* Ti3Mo/a-Al2O3 interface: ML-DFT-r2SCAN (remark: a learned potential made the glass) work of adhesion W_ad for rigid separation 3.7 J/m^2